These calculated values have been blurred a little, so none is exact

approximate HSE06 hybrid DFT predicts that Y on Al's site next to interstitial H in alpha-Al2O3 (space group R-3c) has a transition level (1+/1−) above Ev of 5.35 eV.

approximate HSE06 hybrid DFT predicts that the (Sr(Hf)–W(Hf)) defect complex in baddeleyite-type HfO2 has a triple acceptor level (2−/3−) above Ev of 5.43 eV.